Approximate values from a learned model for materials that may not exist (not calculations):

[ML-r²SCAN with hybrid band edges] film of amorphous Y₂Zr₂O₇ on InGaAs₂ (remark: a learned potential made the glass; this method failed a lab check): conduction band discontinuity (insulator relative to the semiconductor) = 2.58 eV
[ML-HSE06+SOC] In0.375Al0.625As0.625Sb0.375/In0.125Al0.875Sb on GaAs(001) (remark: this method failed a lab check): E_c(second layer) - E_c(first layer) = -0.20 eV